Surrogate-model predictions

crystal, symmetry, system, functional, remark, result
alpha-aluminum(III) oxide, -, P–S complex (P_O–S_O), ML-HSE06, -, binding energy Eb (positive = bound) for P_O (q = +1) + S_O (q = 0) → (P_O-S_O) (q = +1) 1.37 eV
zinc-blende SiGe, -, "As–Ru complex (As_Si–Ru_Si), an ordered alloy", surrogate HSE06, shallow levels aren't counted, (+/2+) CTL above the VBM 0.21 eV
wurtzite gallium mononitride, P63mc, As–Zr complex (As_N–Zr_Ga), estimated HSE06, -, binding energy Eb (positive = bound) for neutral defects -0.14 eV
cuprite red copper oxide, -, As–Na complex (As_Cu–Na_Cu), surrogate HSE06, -, binding energy Eb (positive = bound) for As_Cu (q = +1) + Na_Cu (q = 0) → (As_Cu-Na_Cu) (q = +1) 0.28 eV
zircon-type ZrSiO4, -, Li–P complex (Li_Si–P_O), ML-estimated HSE06, -, binding energy Eb (positive = bound) for Li_Si (q = 0) + P_O (q = +5) → (Li_Si-P_O) (q = +5) 6.92 eV
hafnium zirconate, Pc, "Ge–In complex (Ge_Zr–In_Hf), an ordered alloy", estimated HSE06, shallow levels aren't counted, (3-/-) CTL above the VBM 4.32 eV
gallium monophosphide, F-43m, "interstitial La diffusion, zinc-blende, +3 charge state", surrogate HSE06, -, migration barrier 1.55 eV
diamond cubic elemental silicon, Fd-3m, Ga–Be complex (Ga_Si–Be_i), surrogate HSE06, -, binding energy Eb (positive = bound) for neutral defects 1.17 eV
hexagonal boron nitride, -, W–Y complex (W_B–Y_B), ML-HSE06, -, binding energy Eb (positive = bound) for W_B (q = +3) + Y_B (q = 0) → (W_B-Y_B) (q = +3) 0.8 eV
hexagonal lanthanum sesquioxide, P-3m1, Ag–Zr complex (Ag_La–Zr_La), estimated HSE06, -, binding energy Eb (positive = bound) for Ag_La (q = +1) + Zr_La (q = +1) → (Ag_La-Zr_La) (q = +2) 0.3 eV
zinc-blende gallium monoarsenide, -, Nb–Be complex (Nb_Ga–Be_i), ML-predicted HSE06, -, binding energy Eb (positive = bound) for neutral defects 0.59 eV
α-quartz silicon(IV) oxide, P3221, F–Fe complex (F_i–Fe_i), ML-HSE06, shallow levels aren't counted, (-/0) CTL above the VBM 5.52 eV
rutile TiO2, P42/mnm, Mn on Ti's site next to interstitial Ni, surrogate HSE06, -, binding energy Eb (positive = bound) for neutral defects 1.39 eV
Y2O3, Ia-3, "Sr migration by the vacancy mechanism, bixbyite, on Y's site, paired with a vacancy of Y, charge -4", ML-HSE06, -, migration barrier 2.58 eV
monoclinic HfO2, P21/c, F on O's site next to interstitial C, estimated HSE06, shallow levels aren't counted, (2+/3+) CTL above the VBM 2.6 eV
monoclinic ZrO2, P21/c, P on O's site next to a vacancy of Zr, ML-estimated HSE06, shallow levels aren't counted, (5-/3-) CTL above the VBM 3.83 eV